{"formula": "LiAg3Hg2Cl8", "sg": "I41/amd", "xc": "ML-r2SCAN+rVV10", "average electron effective mass [mₑ]": 0.41}
{"formula": "La2HfC3O11", "sg": "P-1", "xc": "ML-DFT (r2SCAN)", "average electron effective mass [mₑ]": 10.4}
{"formula": "KTl3Re3PdF23", "sg": "C2/c", "xc": "ML-DFT (r2SCAN)", "average electron effective mass [mₑ]": 32}
{"formula": "C17Br11N3O3", "sg": "P21", "xc": "ML-r2SCAN+rVV10", "average electron effective mass [mₑ]": 6.4}
{"formula": "LiSrTeI", "sg": "R-3m", "xc": "ML-r2SCAN+rVV10", "average electron effective mass [mₑ]": 0.57}
{"formula": "Yb(AsF3)(AsF6)2", "sg": "P212121", "xc": "ML-DFT (r2SCAN)", "average electron effective mass [mₑ]": 3.0}
{"formula": "InGeSiAs", "sg": "I212121", "xc": "ML-DFT (r2SCAN)", "average electron effective mass [mₑ]": 0.064}
{"formula": "K2SiSe3", "sg": "P21/c", "xc": "ML-r2SCAN+rVV10, without spin-orbit coupling, over all directions", "average electron effective mass [mₑ]": 0.82}
{"formula": "NH4NaPO3F·H2O", "sg": "Pc", "xc": "ML-r2SCAN+rVV10", "average electron effective mass [mₑ]": 0.55}
{"formula": "Hf3Ni4Sb4", "sg": "I-42m", "xc": "ML-DFT (r2SCAN)", "average electron effective mass [mₑ]": 0.73}
{"formula": "PtPTe", "sg": "Pbcn", "xc": "ML-r2SCAN+rVV10", "average electron effective mass [mₑ]": 0.65}
{"formula": "CoNbS4", "sg": "P21/c", "xc": "ML-r2SCAN+U", "average electron effective mass [mₑ]": 0.99}